Neural-network predictions for possibly hypothetical materials

| crystal | symmetry | functional | plasma frequency along the direction where it is lowest [eV] |
|---|---|---|---|
| Y3Mg18Ga25Cu2Ir12 | P1 | ML-DFT (r2SCAN) | 2.37 |
| monoclinic GaSe2V | P2/m | ML-DFT (r2SCAN) | 0.74 |
| triclinic Ir4Pd2Si3 | P-1 | ML-DFT (r2SCAN) | 2.56 |
| orthorhombic HfTh | Cmcm | ML-DFT (r2SCAN) | 4.00 |
| tetragonal Mg5SrY4 | P4/mmm | ML-DFT (r2SCAN) | 2.39 |
| triclinic Hf3Ni7 | P-1 | ML-DFT (r2SCAN) | 2.13 |
| tetragonal AgCaPdPt6Zn6 | P4mm | ML-DFT (r2SCAN) | 4.92 |
| hexagonal GaSc6Te2 | P-62m | ML-DFT (r2SCAN) | 1.36 |
| monoclinic BiLa3NSe | P21/m | ML-r²SCAN+rVV10 | 1.34 |
| orthorhombic Bi2RuSc8 | Immm | ML-DFT (r2SCAN) | 1.63 |
| Mg3Zn2Sc3 | Cmcm | ML-DFT (r2SCAN) | 2.33 |
| tetragonal As4CuZn4 | I4/mmm | ML-DFT (r2SCAN) | 3.39 |